Estimates for ideal, clean interfaces

InSb(110) covered by Ru(0001) was studied in ML-r2SCAN+rVV10 (remark: this method failed a lab check: work of separation), where its work of separation per unit area equals 2.11 J m-2.

Hf$_{5}$Si$_{3}$(0001) covered by TiRu(111) was studied in ML-r2SCAN+rVV10, where its work of separation per unit area equals 5.41 J m-2.

Within ML-r2SCAN+rVV10, KLaS$_{2}$(10$\bar{1}$4) covered by IrGe$_{4}$(10$\bar{1}$1) (remark: this method failed a lab check: work of separation) is found to have a work of separation per unit area of 0.69 J m-2.

Within ML-r2SCAN+rVV10, ScAl$_{3}$(110) covered by Nb$_{3}$S$_{4}$(10$\bar{1}$0) is found to have a work of separation per unit area of 1.62 J m-2.